These calculated values have been blurred a little, so none is exact.

Note that the approximate HSE06 energy relative to the main interface site (in place of Si, in the interior of Si) for Zn in place of Ge or Si at the interface of Si on Si0.75Ge0.25(001) (1.66×10¹⁴ per cm²) (remark: the alloy is an ordered stand-in) is about 0.37 eV.
Method: approximate r2SCAN; property: energy relative to the main interface site (as an interstitial, in the interior of Si0.5Ge0.5); structure: S_Ge or S_Si at the Si0.5Ge0.5/Ge(001) heterointerface (1.55×10¹⁴/cm²) (remark: the alloy is an ordered stand-in); value: about -0.04 eV.
Property: energy relative to the main interface site (in place of Si, in the first atomic layer of Si0.5Ge0.5); system: Mg in place of Ge or Si at the interface of Si0.5Ge0.5 on Si(111) (1.95×10¹⁴ per cm²) (remark: the alloy is an ordered stand-in); approximate HSE06 value: 0.02 eV.
Density functional theory with approximate r2SCAN puts the energy relative to the main interface site (in place of Si, in the fifth atomic layer of Si) for N incorporated on Ge or Si sites at the boundary between the Si0.5Ge0.5 layer and the underlying Si(110) (1.19×10¹⁴/cm²) (remark: another sort of site lies lower; the alloy is an ordered stand-in) at 0.34 eV.
Here the energy relative to the main interface site (in place of In, in the interior of In0.5Ga0.5As) for Fe substituting for Al, Ga or In at the In0.5Al0.5As/In0.5Ga0.5As(001) interface (1.44×10¹⁴/cm²) is given by approximate r2SCAN as about 0.06 eV.
Estimated energy relative to the main interface site (in place of Ge, in the interior of Ge) for Al substituting for Ge or Si at the interface of Ge grown on Si0.25Ge0.75(001) (1.59×10¹⁴/cm²) (remark: the alloy is an ordered stand-in) (approximate HSE06): -0.03 eV.
The approximate r2SCAN prediction for the energy relative to the main interface site (in place of Ga, in the second atomic layer of In0.5Ga0.5As) of Zn substituting for Al, Ga or In at the In0.5Al0.5As/In0.5Ga0.5As(001) interface (1.44×10¹⁴/cm²) is about 0.01 eV.
For B substituting for Ga at the InAs/GaSb(001) heterointerface (1.33×10¹⁴/cm²), we find the approximate r2SCAN energy relative to the main interface site (in place of Ga, in the fourth atomic layer of GaSb) to be 0.01 eV.
This section concerns Te in place of Ge or Si at the interface of Si0.5Ge0.5 on Ge(001) (1.55×10¹⁴ per cm²) (remark: the alloy is an ordered stand-in), whose energy relative to the main interface site (in place of Ge, in the first atomic layer of Si0.5Ge0.5) in approximate HSE06 is about -0.01 eV.
Entry for Be incorporated on Ge or Si sites at the boundary between the Si0.5Ge0.5 layer and the underlying Si(110) (1.19×10¹⁴/cm²) (remark: the alloy is an ordered stand-in): approximate r2SCAN energy relative to the main interface site (in place of Si, in the interior of Si0.5Ge0.5) = -0.1 eV.
Estimated energy relative to the main interface site (in place of P, in the second atomic layer of In0.5Ga0.5P) for N substituting for As or P at the In0.5Ga0.5P/GaAs(001) interface (1.56×10¹⁴/cm²) (approximate r2SCAN): about 0.03 eV.
Result for Sn substituting for Ge or Si at the interface of Ge grown on Si0.25Ge0.75(001) (1.59×10¹⁴/cm²) (remark: the alloy is an ordered stand-in), approximate r2SCAN level, energy relative to the main interface site (in place of Ge, in the second atomic layer of Ge): -0.03 eV.
Approximate r2SCAN puts the energy relative to the main interface site (in place of Ga, in the fourth atomic layer of GaAs) for In substituting for Al or Ga at the Al0.5Ga0.5As/GaAs(001) interface (1.56×10¹⁴/cm²) at 0.02 eV.
Turning to Al_Ge or Al_Si at the Si0.5Ge0.5/Ge(001) heterointerface (1.55×10¹⁴/cm²) (remark: the alloy is an ordered stand-in), the approximate r2SCAN energy relative to the main interface site (in place of Ge, in the interior of Ge) amounts to about -0.10 eV.
Entry for B in place of Ge or Si at the interface of Ge on Si(001) (1.69×10¹⁴ per cm²): approximate HSE06 energy relative to the main interface site (in place of Ge, in the first atomic layer of Ge) = about -0.1 eV.
Next is F as an interstitial at the interface of Si on Si0.75Ge0.25(001) (1.66×10¹⁴ per cm²) (remark: the alloy is an ordered stand-in), where approximate r2SCAN puts the energy relative to the main interface site (as an interstitial, in the interface) at 0.0 eV.
This section concerns O substituting for As or P at the In0.5Ga0.5P/GaAs(001) interface (1.56×10¹⁴/cm²), whose energy relative to the main interface site (in place of P, in the interior of In0.5Ga0.5P) in approximate r2SCAN is 0.0 eV.
